CaHfO3/SrTiO3 heterojunction, (001) orientation, at the in-plane lattice constant of LaGa0.25Sc0.75O3 / an ML model of a dielectric-dependent hybrid with spin–orbit coupling (remark: this method failed a lab check) / valence band offset Ev(CaHfO3) − Ev(SrTiO3) -0.77 eV
β-AlIn0.5Ga0.5O3/β-(In0.125Ga0.875)2O3 heterojunction, (−201) orientation, at the in-plane lattice constant of β-Al1.25Ga0.75O3 / an ML model of a dielectric-dependent hybrid with spin–orbit coupling (remark: this method failed a lab check) / valence band offset Ev(β-AlIn0.5Ga0.5O3) − Ev(β-In0.25Ga1.75O3) 0.10 eV
KNbO3/La0.5Bi0.5InO3 heterojunction, (001) orientation, at the in-plane lattice constant of SrZr0.75Sn0.25O3 / an ML model of a dielectric-dependent hybrid with spin–orbit coupling (remark: this method failed a lab check) / valence band offset Ev(KNbO3) − Ev(La0.5Bi0.5InO3) -0.33 eV
Ba0.5Pb0.5TiO3/BiGaO3 heterojunction, (001) orientation, at the in-plane lattice constant of SrTiO3 / an ML model of a dielectric-dependent hybrid with spin–orbit coupling (remark: this method failed a lab check) / valence band offset Ev(Ba0.5Pb0.5TiO3) − Ev(BiGaO3) 0.05 eV